Machine-learning estimates, not calculations

Cmce CoGe2(111) on F-43m GaP(100) by ML-r2SCAN+rVV10 (remark: this method failed a lab check: work of separation) -> work of separation (WoS) 2.05 J/m2
tetragonal dihafnium silicide (211) on top of cubic ZrRu(110) by ML-r2SCAN+rVV10 -> work of separation (WoS) 4.07 J/m2
CsCl-type PrHg(110) on top of hexagonal copper scandium oxide (10-10) by ML-r2SCAN+rVV10 (remark: this method failed a lab check: work of separation) -> work of separation (WoS) 1.22 J/m2
rock-salt terbium arsenide (100) on top of marcasite-type nickel diantimonide (101) by ML-r2SCAN+rVV10 -> work of separation (WoS) 0.89 J/m2
Fm-3m MgO(100) on I-42d AgAlS2(101) by ML-r2SCAN+rVV10 -> work of separation (WoS) 0.9 J/m2
fluorite-type praseodymium dihydride (111) on top of CsCl-type NdCd(111) by ML-r2SCAN+rVV10 -> work of separation (WoS) 1.55 J/m2
cubic LaRu2(111) on top of orthorhombic AuSn4(010) by ML-r2SCAN+rVV10 -> work of separation (WoS) 2.44 J/m2
tetragonal molybdenum dioxide (100) on top of hexagonal Pm(0001) by ML-r2SCAN+rVV10 -> work of separation (WoS) 3.16 J/m2
P63/mmc Sr(10-11) on P-3m1 CaMg2As2(10-11) by ML-r2SCAN+rVV10 (remark: this method failed a lab check: work of separation) -> work of separation (WoS) 1.07 J/m2
tetragonal tin(101) on top of monoclinic zinc tungstate (110) by ML-r2SCAN+rVV10 (remark: this method failed a lab check: work of separation) -> work of separation (WoS) 0.69 J/m2
I41/amd MoB(001) on Fddd TiSi2(111) by ML-r2SCAN+rVV10 -> work of separation (WoS) 3.29 J/m2
tetragonal Ba4Sb2O(001) on top of orthorhombic indium monosulfide (100) by ML-r2SCAN+rVV10 -> work of separation (WoS) 0.87 J/m2
Fd-3m PrPt2(100) on P4/nmm NdSF(001) by ML-r2SCAN+rVV10 (remark: this method failed a lab check: work of separation) -> work of separation (WoS) 1.67 J/m2
α-Ta(110) on top of orthorhombic Y3Ge5(001) by ML-r2SCAN+rVV10 -> work of separation (WoS) 3.3 J/m2
orthorhombic silicon diselenide (010) on top of tetragonal lanthanum oxybromide (001) by ML-r2SCAN+rVV10 -> work of separation (WoS) 0.32 J/m2
orthorhombic TaNi3(001) on top of tetragonal tungsten disilicide (101) by ML-r2SCAN+rVV10 -> work of separation (WoS) 4.47 J/m2
orthorhombic Pt3Ge2(001) on top of rhombohedral RbNdS2(0001) by ML-r2SCAN+rVV10 (remark: this method failed a lab check: work of separation) -> work of separation (WoS) 0.44 J/m2
R-3 Pd20Te7(11-20) on P-3m1 Nd2O3(0001) by ML-r2SCAN+rVV10 (remark: this method failed a lab check: work of separation) -> work of separation (WoS) 1.06 J/m2
Fm-3m LiBr(110) on Immm Sr2PdO3(001) by ML-r2SCAN+rVV10 -> work of separation (WoS) 0.6 J/m2
hexagonal rhenium(10-10) on top of orthorhombic ZrPtGe(001) by ML-r2SCAN+rVV10 -> work of separation (WoS) 3.77 J/m2
hexagonal Ti3Se4(10-10) on top of cubic iron(II,III) oxide (110) by ML-r2SCAN+rVV10 -> work of separation (WoS) 2.01 J/m2
Cmcm Hf3AlN(001) on Im-3m Fe(110) by ML-r2SCAN+rVV10 -> work of separation (WoS) 3.85 J/m2
R-3m Bi(01-12) on Pnma SrCO3(101) by ML-r2SCAN+rVV10 (remark: this method failed a lab check: work of separation) -> work of separation (WoS) 0.24 J/m2
tetragonal niobium arsenide (103) on top of face-centered cubic nickel(100) by ML-r2SCAN+rVV10 -> work of separation (WoS) 3.32 J/m2
P-3m1 Ti2O(10-10) on Pm-3m TiTc(100) by ML-r2SCAN+rVV10 -> work of separation (WoS) 6.09 J/m2
α-W(100) on top of tetragonal cobalt distannide (110) by ML-r2SCAN+rVV10 -> work of separation (WoS) 3.8 J/m2
R-3m BaSiF6(10-10) on I-42d CuInSe2(110) by ML-r2SCAN+rVV10 -> work of separation (WoS) 0.19 J/m2
hexagonal lanthanum(0001) on top of trigonal tantalum hemicarbide (0001) by ML-r2SCAN+rVV10 -> work of separation (WoS) 3.03 J/m2
TiAl(101) on MoO3(100) (molybdite structure) by ML-r2SCAN+rVV10 (remark: this method failed a lab check: a work of adhesion's change between two substrates) -> interfacial cleavage energy 3.36 J/m2
tetragonal tetrapalladium sulfide (100) on top of orthorhombic calcium orthostannate (010) by ML-r2SCAN+rVV10 (remark: this method failed a lab check: work of separation) -> work of separation (WoS) 2 J/m2
nickel(001)/sinoite-type disilicon dinitride oxide (110) interface by ML-r2SCAN+rVV10 (remark: this method failed its lab check) -> interfacial cleavage energy 2.32 J/m2
hexagonal Ta2GaC(0001) on top of hexagonal strontium(0001) by ML-r2SCAN+rVV10 -> work of separation (WoS) 2.45 J/m2